ML estimates for materials that may not exist.

ZnGeS3 (space group Pnma), carriers: electrons by ML-HSE06 with spin-orbit coupling where it matters, over all directions → effective mass of electrons 0.60 mₑ
Sr3Ca2O5 (space group Immm, no. 71) by ML-HSE06 with spin-orbit coupling where it matters, over all directions → effective mass of electrons 0.56 mₑ
SrCd(OH)2Cl2 (space group P3m1, no. 156) by ML-HSE06 with spin-orbit coupling where it matters, over all directions → effective mass of electrons 0.42 mₑ
Rb3NaPb10O16 (space group P-1) by ML-r²SCAN+rVV10 → effective mass of electrons 0.98 mₑ
Rb2LuBe2AlF12 (space group P2_1/m, no. 11) by ML-DFT-r2SCAN → effective mass of electrons 0.58 mₑ
RbNaCuP (space group Pmmn, no. 59) by ML-DFT-r2SCAN → effective mass of electrons 0.34 mₑ
MgGaSbO4 (space group P4_1, no. 76) by ML-r²SCAN+U → effective mass of electrons 0.87 mₑ
LiCu2HfBr8 (space group P-1, no. 2) by ML-r²SCAN+rVV10 → effective mass of electrons 6.9 mₑ
LaWBO6 (space group P2_1, no. 4) by ML-DFT-r2SCAN → effective mass of electrons 3.5 mₑ
TiP4O12 (space group P21/c) by ML-r²SCAN+U → effective mass of electrons 11.3 mₑ
NH4SnI3 (space group Pnma, no. 62) by ML-r²SCAN+rVV10 → effective mass of electrons 0.53 mₑ
BaAgF4 (space group C2/c) by ML-DFT-r2SCAN → effective mass of electrons 20.2 mₑ
beryllium molybdate (space group P3_121, no. 152) by ML-DFT-r2SCAN → effective mass of electrons 6.6 mₑ
V2H12C16N2O7 (space group P3m1) by ML-r²SCAN+rVV10 → effective mass of electrons 9.2 mₑ
MgZn9SO9 (space group P-43m, no. 215) by ML-DFT-r2SCAN → effective mass of electrons 0.232 mₑ
Ba3Sr2Sn4O13 (space group Cmcm, no. 63) by ML-r²SCAN+rVV10 → effective mass of electrons 0.31 mₑ